Approximate values from a learned model (not simulated directly)

* monoclinic ZrMg3O5 (C2, no. 5): ML-r²SCAN atomic volume 11.1 A^3/atom
* triclinic Ti16CuBiBa6O40 (P1, no. 1): ML-r2SCANh atomic volume 13.4 A^3/atom
* Ag18Y5SbSe18 (P1): ML-r2SCAN+rVV10 atomic volume 23.0 A^3/atom
* monoclinic GaTi3Zr3Dy6O24 (P21/c, no. 14): ML-r2SCAN+rVV10 atomic volume 11.8 A^3/atom